Crystal; Space group; Case; Functional; Remark; Result
Ca₂Pd₁₂P₇; P-3, trigonal; -; ML-r2SCAN; -; R at λ = 550 nm 49.8 %
Zr₈V₃Zn₄Co; Cmmm, orthorhombic; -; ML-r2SCAN; -; unscreened intraband plasma energy 1.99 eV
MgGe₂FeO₆; R3, rhombohedral; -; ML-r2SCAN+U; -; Debye temperature from the mean phonon frequency 776 K
Zr₂InCuSCl₆; P-1, triclinic; -; ML-r2SCAN + spin-orbit coupling; -; conduction-band spin-splitting coefficient α 0.0000 eV Å
Ca₂Sc; I-43d, cubic; -; ML-r2SCAN; -; Fermi velocity vF (rms) 2.00 ×10⁵ m/s
In2Cu2O2SeS; P4mm; -; ML-r2SCAN; -; electron effective mass along c 0.195 m_0
CsSc₃O₅; Amm2, orthorhombic; neutral vacancy on the Sc sublattice (VSc), Sc-rich limit; ML-r2SCAN; -; Δμ_tot 1.01 Bohr magnetons
Nb₃Ru₄Zn; P4/mmm, tetragonal; -; ML-r2SCAN; -; interband contribution to ε2 at 1.25 eV 29.8
Cs₂AgNdI₆; Fm-3m, cubic; -; ML-HSE06; 4f levels left out; predicted band gap with SOC 3.42 eV
BaSr₃Bi₂O; I4mm, tetragonal; -; ML-r2SCAN shifted to the HSE06 gap + spin-orbit coupling; -; long-wavelength birefringence 0.131
ScV₃; P6₃/mmc, hexagonal; -; ML-r2SCAN; -; wavelength of the dip in reflectivity 484 nm
ScAu₂Co₃; C2/m, monoclinic; -; ML-r2SCAN; -; net magnetization 0.755 Bohr magnetons per atom
BaAu₂GeSe₂Te₂; C2, monoclinic; -; ML-r2SCAN+rVV10 and r2SCAN; -; wavenumber of the highest-lying longitudinal polar phonon 270 1/cm
Na₂PtAu₆; Imm2, orthorhombic; -; ML-r2SCAN; -; volume-normalised absorption cross-section of a small spherical particle in water over 700–1350 nm 6.32 μm²/μm³
Ca3Mg2ZnNi3F18; P-1; -; ML-r2SCAN+U; -; predicted Eg^dir 5.32 eV
Li₈GeO₆; R-3, rhombohedral; -; ML-r2SCAN; -; longitudinal wave velocity 8.29 km/s
Cu₃Sn₂Te₄Se₂; R3, rhombohedral; -; ML-r2SCAN; -; min(E_non-FM) − EFM -2 meV per magnetic atom
barium aluminum tantalate (Ba₂AlTaO₆); Fm-3m, cubic; -; ML-HSE06; -; predicted band gap with SOC 5.00 eV
Mg₈Ru; I4/mmm, tetragonal; -; ML-r2SCAN; -; stiffness coefficient c12 22 GPa
LaMg₂(100)/Cu₂ZnGeTe₄(001); -; -; ML-r2SCAN+rVV10 with HSE06 band edges; this method failed a lab check; hole injection barrier 0.38 eV
Pb₃₂H₁₆Cl₂GeN₈; P-1, triclinic; -; ML-r2SCAN + spin-orbit coupling; -; linear spin-splitting coefficient for holes 0.0000 eV Å
La₄TiSi₂O₉F₆; Cmcm, orthorhombic; -; ML-HSE06; -; double refraction 0.058
La₂OSe₂; Pnma, orthorhombic; -; ML-r2SCAN shifted to the HSE06 gap; -; predicted blueshift of the absorption onset from the bandgap 0.400 eV
FrIF; I4/mmm, tetragonal; -; ML-r2SCAN+rVV10; -; stiffness coefficient c33 46 GPa
AgInF3; I4/mmm; -; ML-r2SCAN shifted to the HSE06 gap; -; Abbe number Vd 15.0
Ni₆Cu₅Zn; P-6m2, hexagonal; -; ML-r2SCAN; -; R at λ = 633 nm 64.2 %
Nb₆Fe₅Rh; Immm, orthorhombic; -; ML-r2SCAN; -; E_coh 5.68 eV/atom
La₄Ga₂NiSn₇Pd₅; C2/m, monoclinic; -; ML-r2SCAN; -; ε2 at 633 nm 17.9
Cu2ZrS5; P1; -; ML-r2SCAN; -; V/N 19.9 Å3/atom
Zn₆InAl₈Sb₉Te₆; C2, monoclinic; -; ML-r2SCAN+rVV10; -; predicted slope of Eg versus the natural logarithm of volume -1.62 eV
Li₃VOS₃; Cmc2₁, orthorhombic; -; ML-r2SCAN shifted to the HSE06 gap; -; energy at which direct absorption first reaches 1 per micrometre 3.04 eV
BaNi2Sn2; C2/m; -; ML-r2SCAN; -; minimum plasma frequency 3.22 eV